Estimates for ideal, clean interfaces

compound & functional & remark & result \\
\hline
Pnma LaInO3(001) on Pnma Sb2Se3(100) & ML-r2SCAN+rVV10 & - & work of interfacial separation 0.59 J/m2 \\
film of β-Li$_{3}$Sb (110) on orthorhombic La$_{4}$O$_{4}$Se$_{3}$ (110) & ML-r2SCAN+rVV10 & - & work of interfacial separation 1.56 J/m2 \\
film of CsCl-type TbMg (110) on trigonal SiO$_{2}$ (10$\bar{1}$0) & ML-r2SCAN+rVV10 & this method failed a lab check: work of separation & work of interfacial separation 3.41 J/m2 \\
film of cubic Ta$_{3}$Al$_{2}$C (110) on cubic AgBr (110) & ML-r2SCAN+rVV10 & this method failed a lab check: work of separation & work of interfacial separation 1.69 J/m2 \\
Pnma GeSe(100) on P63/mmc BaNiO3(11-20) & ML-r2SCAN+rVV10 & - & work of interfacial separation 0.75 J/m2 \\
Rh(111) on N-ended TaN(0001) (tungsten carbide structure) & ML-r2SCAN+rVV10 & this method has passed no lab check, and failed one on pairs that react & work of separation (WoS) 3.08 J/m2 \\
film of fcc Cu (100) on rhombohedral NiS (10$\bar{1}$1) & ML-r2SCAN+rVV10 & - & work of interfacial separation 2.12 J/m2 \\
film of tetragonal V$_{8}$N (100) on hexagonal Zr$_{5}$Al$_{3}$C (10$\bar{1}$0) & ML-r2SCAN+rVV10 & - & work of interfacial separation 4.2 J/m2 \\